Values estimated by a neural network for materials that may not exist (not calculations):

[ML-r²SCAN+rVV10 with HSE06 band edges] Cr(110) on Mg2SiO4(100) (olivine structure): Ec − EF at the interface = 2.74 eV
[ML-r²SCAN+rVV10 with HSE06 band edges] Ni(111) on LaInO3(100) (orthorhombic perovskite structure): Ec − EF at the interface = 1.56 eV
[ML-r²SCAN+rVV10 with HSE06 band edges] Pt3Sn(111) on NaF(110) (rock salt structure): Ec − EF at the interface = 3.88 eV
[ML-r²SCAN+rVV10 with HSE06 band edges] RuAl (110) coating on Mg₂SiO₄ (100): Ec − EF at the interface = 3.33 eV